Task: estimate the ML-r2SCAN meta-GGA result for CuZr6Te2 (P-62m).
Answer: resistivity times mean free path 29.9 ×10⁻¹⁶ Ω m²